Predictions of a model fitted to DFT for real and hypothetical materials (not first-principles results):

Calculations on C12H10CuBr2O6 (Cc) with ML-r2SCAN+rVV10 yield a TCW of -5 K. With ML-r²SCAN, we obtain for the (0001) surface of Sr2CdB6O12 (R-3) (from the bulk band edges) an electron affinity χ of 0.52 eV.